Estimates for ideal, clean interfaces

| Formula | Method | Remark | Interfacial work of separation [J/m²] |
|---|---|---|---|
| Cmcm Pd3Te2(010) on Fm-3m Al(100) | estimated r2SCAN+rVV10 | - | 2.59 |
| P-6m2 ZrTe(11-20) on Pnma NiSi(001) | estimated r2SCAN+rVV10 | - | 1.93 |
| Ta(100) covered by ZrSi(001) | estimated r2SCAN+rVV10 | - | 3.36 |
| Pt₃Si(111̄) covered by ScRh₃(110) | estimated r2SCAN+rVV10 | - | 3.83 |
| TiGe₂(010) covered by LuMg(100) | estimated r2SCAN+rVV10 | - | 2.87 |
| Pm-3m ScRh3(110) on P6/mmm CoSn(10-10) | estimated r2SCAN+rVV10 | - | 3.45 |
| RbO(011) covered by Mo₂C(111) | estimated r2SCAN+rVV10 | this method failed a lab check: work of separation | 0.99 |
| PmPo(100) covered by HfTe₃(001) | estimated r2SCAN+rVV10 | - | 0.9 |
| LuIr₂(110) covered by NiSi(001) | estimated r2SCAN+rVV10 | - | 4.13 |
| I4/mmm Pt2Si(101) on C2/m Ni3Sn4(001) | estimated r2SCAN+rVV10 | - | 2.22 |
| PrCd(100) covered by ZrB₁₂(111) | estimated r2SCAN+rVV10 | - | 3.91 |
| Li(110) covered by Ag(110) | estimated r2SCAN+rVV10 | - | 1.89 |
| LuMg(100) covered by MgAu(100) | estimated r2SCAN+rVV10 | - | 3.48 |
| TaIr₃(111) covered by Fe₄N(111) | estimated r2SCAN+rVV10 | - | 5.34 |
| Pm-3m TmAu(110) on Ama2 Sr2SnS4(010) | estimated r2SCAN+rVV10 | this method failed a lab check: work of separation | 1.22 |
| Pm-3n Nb3Ge(100) on Fm-3m ScB12(100) | estimated r2SCAN+rVV10 | - | 5.24 |
| SrAgP(0001) covered by TaNi₃(100) | estimated r2SCAN+rVV10 | this method failed a lab check: work of separation | 2.29 |
| Pmmn Cu3Al(001) on P63/mmc Re(10-10) | estimated r2SCAN+rVV10 | - | 3.73 |
| Sr(001) on VN(001) (rock salt structure) | estimated r2SCAN+rVV10 | this method has passed no lab check, and failed one on pairs that react | 1.22 |
| SrTiO₃(100) covered by Zr₃O(101̄1) | estimated r2SCAN+rVV10 | this method failed a lab check: work of separation | 2.71 |
| Ca₄Sb₂O(001) covered by AlTaO₄(010) | estimated r2SCAN+rVV10 | - | 1.5 |
| Dy(101̄0) covered by LaZn₅(0001) | estimated r2SCAN+rVV10 | - | 2.67 |
| TiGa₃(112) covered by Pd₃B(001) | estimated r2SCAN+rVV10 | - | 2.94 |
| CuAl₂(101) covered by Al(111) | estimated r2SCAN+rVV10 | - | 2.05 |
| LaRh₂(110) covered by TiIr₃(110) | estimated r2SCAN+rVV10 | - | 4.87 |
| Rh(001) on Ta2C(01−11) (anti-CdI2 structure) | estimated r2SCAN+rVV10 | this method has passed no lab check, and failed one on pairs that react | 5.08 |
| Pt(100) covered by HgIn(011̄2) | estimated r2SCAN+rVV10 | - | 3.46 |
| hexagonal MoS₂(0001) covered by InAs(111)A | estimated r2SCAN+rVV10 | - | 0.33 |
| YPd₃(100) covered by SrTl(111) | estimated r2SCAN+rVV10 | - | 2.55 |
| P213 CoSi(111) on Im-3m Mo(110) | estimated r2SCAN+rVV10 | - | 4.9 |
| Ir(111)/Ni₂Si(210) interface | estimated r2SCAN+rVV10 | this method has passed no lab check, and failed one on pairs that react | 4.37 |
| LaGa₂(0001) covered by TiRe(111) | estimated r2SCAN+rVV10 | - | 4.77 |